Surrogate-model predictions

[ML-estimated HSE06] aluminum nitride, Sc(i) migration, charge state +3: migration barrier = 1.75 eV
[estimated HSE06] α-aluminum oxide in R-3c, #167, (Ca(Al) + Be(Al)) complex: association energy (Be(Al)• + Ca(Al)× -> (Be(Al)-Ca(Al))•, positive if bound) = 1.24 eV